Machine-learning estimates for real and hypothetical materials (not calculations).

* triclinic La7MgAl2Rh21Se46 in P-1: ML-r2SCAN+rVV10 shifted to the HSE06 gap η_max of an ideal 0.5 μm thick solar cell (direct transitions only) 25 %
* cubic CaO2 in Pa-3: ML-r²SCAN phonon cutoff frequency 870 cm-1